- SrY3Fe3ZrO12 [R3, rhombohedral]: ML-r2SCAN+U and HSE06 maximum longitudinal piezoelectric coefficient e_33* 1.82 C/m2
- Tb3AgSnS7 [P6_3, hexagonal]: ML-DFT (r2SCAN) maximum longitudinal piezoelectric coefficient e_33* 0.97 C/m2